Estimates, from a fitted model

For each compound: ML-estimated band gap [electronvolts]; ML-estimated high-frequency relative permittivity
SbOI (antimonyl iodide): 2.3, 6.6
CuCl1.6Br0.4: 2.1, 4.4
As6Co7Na4O24: 3.0, 3.1
In3NdSe6: 1.0, 9
As4Cs8Sn: 0.66, 7.0
Cu0.82Zn0.18Ga2Se4: 1.7, 7.2
Cd0.95Mg0.05Tl2SnTe4: 0.64, 12
Rb0.05Cs0.95Nb3Si2O12: 3.8, 4.0